Surrogate-model predictions

Q: What does ML-HSE06 give for Cu on the Hf site next to Mg on the Hf site in HfO₂ (Pca2₁) (remark: shallow levels aren't counted)?
A: The (3-/4-) transition level above the valence band is 2.37 eV.

Task: estimate the ML-estimated HSE06 result for an Al substitutional next to a Be substitutional in Ge-I (remark: shallow levels aren't counted).
Answer: (2-/3-) triple acceptor level below the conduction band 0.34 eV

Task: estimate the ML-estimated HSE06 result for Ge on the Zr site next to P on the O site in m-ZrO₂ (remark: shallow levels aren't counted).
Answer: (7+/5+) transition level above the valence band 1.05 eV

Q: What does ML-estimated HSE06 give for Mn migration by the interstitial mechanism in GaN (P63mc) (wurtzite, charge +1)?
A: The migration barrier is 1.2 eV.

Q: What does ML-estimated HSE06 give for a Mg substitutional next to a Cr interstitial in diamond (C)?
A: The binding energy of the complex (isolated defects minus complex) for Mg_C× + Crᵢ•• ⇌ (Mg_C-Crᵢ)•• is 4.1 eV.

Q: What does ML-HSE06 give for O-vacancy-assisted migration of O-site Br in α-quartz SiO₂ (+1 charge state)?
A: The migration barrier is 5 eV.

Q: What does ML-estimated HSE06 give for P on the Cd site next to a K interstitial in cubic CdTe?
A: The binding energy of the complex (isolated defects minus complex) for P_Cd′ + Kᵢ• ⇌ (P_Cd-Kᵢ)× is 0.66 eV.

Q: What does surrogate HSE06 give for B on Y's site next to Be on Y's site in cubic Y2O3 (Ia-3)?
A: The binding energy of the complex (isolated defects minus complex) for B_Y× + Be_Y× ⇌ (B_Y-Be_Y)× is 0.89 eV.

Task: estimate the surrogate HSE06 result for As on the Al site next to Fe on the Al site in theta-Al₂O₃ (C2/m).
Answer: binding energy of the complex (isolated defects minus complex) for As_Al× + Fe_Al× ⇌ (As_Al-Fe_Al)× 0.21 eV

Task: estimate the surrogate HSE06 result for Al on C's site next to Sn on C's site in 3C-SiC (F-43m).
Answer: binding energy of the complex (isolated defects minus complex) for Al_C′ + Sn_C× ⇌ (Al_C-Sn_C)′ 0.02 eV

Q: What does surrogate HSE06 give for In on B's site next to P on N's site in h-BN (P63/mmc) (remark: shallow levels aren't counted)?
A: The (3+/2+) triple donor level above the valence band is 0.37 eV.

Q: What does ML-HSE06 give for a Cu interstitial next to a Cu interstitial in 2H-WSe₂ (remark: shallow levels aren't counted)?
A: The (+/0) donor level above the valence band is 0.97 eV.

Q: What does surrogate HSE06 give for As on the O site next to Re on the Zr site in zircon (ZrSiO₄) (remark: shallow levels aren't counted)?
A: The (+/0) donor level above the valence band is 3.24 eV.

Task: estimate the ML-estimated r²SCAN result for Fe interstitial migration in rutile TiO₂ (+2 charge state).
Answer: migration barrier 1.26 eV

Q: What does estimated r²SCAN give for Ni interstitial migration in zincblende BAs (+2 charge state)?
A: The migration barrier is 1.68 eV.

Q: What does ML-estimated HSE06 give for K on the W site next to a H interstitial in 2H-WS₂ (P6₃/mmc) (remark: shallow levels aren't counted)?
A: The (0/-) acceptor level below the conduction band is 1.08 eV.

Q: What does surrogate HSE06 give for Li on the Mo site next to Y on the Mo site in 2H-MoS₂ (remark: shallow levels aren't counted)?
A: The (2-/3-) triple acceptor level above the valence band is 1.04 eV.

Task: estimate the surrogate HSE06 result for Ta on the Sn site next to Zn on the Sn site in α-SnO (P4/nmm).
Answer: binding energy of the complex (isolated defects minus complex) for Ta_Sn• + Zn_Sn′′ ⇌ (Ta_Sn-Zn_Sn)′ 0.64 eV

Q: What does ML-HSE06 give for a Pt substitutional next to a Co interstitial in diamond cubic Si (remark: shallow levels aren't counted)?
A: The (+/0) donor level above the valence band is 0.48 eV.

Q: What does ML-estimated HSE06 give for antisite Ga on the O sublattice next to a Li interstitial in β-Ga₂O₃ (C2/m) (remark: shallow levels aren't counted)?
A: The (2+/+) double donor level above the valence band is 2.72 eV.

Task: estimate the estimated HSE06 result for Ge on Al's site next to interstitial Cr in wurtzite AlN (P63mc).
Answer: binding energy of the complex (isolated defects minus complex) for Ge_Al• + Crᵢ• ⇌ (Ge_Al-Crᵢ)•• -0.51 eV

Task: estimate the surrogate HSE06 result for an aluminum divacancy in rhombohedral LaAlO₃ (R-3c) (remark: shallow levels aren't counted).
Answer: (3-/4-) transition level above the valence band 1.58 eV

Q: What does ML-predicted HSE06 give for a Cu interstitial next to a Ni interstitial in c-In₂O₃?
A: The binding energy of the complex (isolated defects minus complex) for neutral pair from neutral constituents is 0.34 eV.

Q: What does ML-predicted HSE06 give for Ca on the Sn site next to In on the Sn site in rutile SnO₂ (P4₂/mnm) (remark: shallow levels aren't counted)?
A: The (-/2-) double acceptor level above the valence band is 1.44 eV.